Estimates from a network trained on simulations:

According to ML-r2SCAN+rVV10 with HSE06 band edges, P-4m2 InGaAs2(100) [zincblende (110)] on P42/mnm SnO2(100) has a valence offset (film less substrate) of 3.13 eV.

According to ML-r²SCAN, Hf5Se3 (P3112) has a resistivity at 300 K of 113 μΩ cm.

According to ML-r²SCAN, MgPt7Sb2Fe2 (I4/mmm, tetragonal) has a shear modulus of 61 GPa.

According to ML-r²SCAN, Ni7Pd3 (C2/m, monoclinic) has a bulk modulus of 196 GPa.

At the ML-HSE06 level, a (110) slab of SrCaAuSb (F-43m, cubic) (from the bulk band edges) shows an ionization potential of 3.22 eV.

According to ML-r2SCAN+rVV10, Ca2AgSbS4 (Fmm2) has a shear modulus of 23.6 GPa.

According to ML-r²SCAN, the Mg3Al/amorphous ZrO2 interface (remark: a learned potential made the glass) has a unrelaxed work of separation of 2.02 J/m².

At the ML-r²SCAN level, a (101) slab of Na2LiFe2BC4O12 (P4/nmm, tetragonal) (from the bulk band edges) shows an ionization potential of 4.46 eV.

At the ML-HSE06 level, Na3Li3Zn11SnO16 (P2_1, monoclinic) shows an estimated band gap of 2.98 eV.

According to ML-r2SCAN with HSE06 band edges, an As-on-Si substitution (As_{Si}) in titanite-type CaAlSiO4F (Δμ at the growth limit of lowest defect ΔHf) (remark: further charges may be stable) has a formation energy with Fermi level in mid gap of 1.54 eV.

According to ML-r²SCAN, Sc3Ga7Si4 (C2/m) has a plasma frequency of 3.93 eV.

At the ML-r²SCAN level, Ti6Nb6CuC8S8 (P3m1, trigonal) shows an energy of formation of -1.06 eV per atom.

According to ML-HSE06, a Sb-on-Te substitution (Sb_{Te}) in InSiTe3 (P-31m, trigonal) (remark: further charges may be stable) has a transition level above valence band (0/-1) of 0.39 eV.

According to ML-r²SCAN, Na in the Ta matrix (T = 600 K) has a free energy of segregation to grain boundaries of -1.02 eV.

At the ML-HSE06 level, Ru at an interstitial site (Ru_{i}) in Ca9Cu2CO12 (P2_1/c, monoclinic) (remark: further charges may be stable) shows a transition level above valence band (+1/0) of 1.88 eV.

According to ML-HSE06, Ti17W18CN36 (P-3m1) has an estimated band gap of 0.00 eV.